Estimates only: a machine-learned model predicted what each named method would give, and no value below is a calculation or measurement. Some random noise has been added.

With surrogate r2SCAN meta-GGA, the separation energy per unit area (after relaxation, impurity kept on the side that minimizes the energy) for the Ni(001)/YF3(111) interface with an amount of Mg equivalent to 3/4 ML (remark: not checked against measurements) is about 0.7 J/m^2.
Based on surrogate HSE06 hybrid DFT, the binding energy (neutral pair from neutral constituents, energy released on pairing) for Sc replacing B paired with Sb replacing B in boron nitride (F-43m) is estimated at about 0.6 eV.
Surrogate HSE06 hybrid DFT puts the binding energy (positive if they attract) (between neutral defects) for the (Be_{Ca} + H_{i}) complex in cubic calcium difluoride at about 2.1 eV.
At the surrogate r2SCAN meta-GGA level, the relaxed film-substrate work of separation for a film of Ag(001) on Ti-terminated Ti2SC(0001) with B at 0.95 monolayer coverage at the interface (remark: not checked against measurements) is 2.3 J/m^2.
Note that the surrogate r2SCAN meta-GGA relaxed separation work for Sn(100) deposited over 8.2 Ti atoms per square nanometre on β-gallia-type Al2O3(100) (remark: not checked against measurements) is about 0.4 J/m^2.
